Estimates, from a fitted model

ML-estimated band gap energy [electron-volts]
K2PdI4 1.32
Pb0.5Cu0.5C8N6 2.85
Ag1.84Na0.16SrSiO4 2.82
R-3m Si3.92Ge0.08As3 1.24
Cs3Y3AlGaS9 3.36
Cu0.94Ag0.06AlCl4 4.33
Mg0.8Ca0.2Te 3.01
Ba0.2Pb0.8Se 0.71
La3AlS6 2.84
BaGa2GeO6 4.59
Co2MoWO7 1.73
Ga(ClO3)3 6.68
Zn2NCl0.9Br0.1 3.22
Sr2Y2Ga2Ag2S9 2.48
Li3ZrReTeO10 2.77
V2Sb27P3O7 0.48
Nb1.2Ta2.8S9Br8 1.62
Cmc21 Nb2In2PbO9 3.47
Ca3Zn0.85Mn0.15Ta2O9 3.76
Cs2CoSi3S8 2.73
R-3m BaCd0.4Hg0.6O2 3.11
Cr2CdAg2Te4S 0.47
Eu2MnSi2S6O 2.54
La2NdV3O12 3.40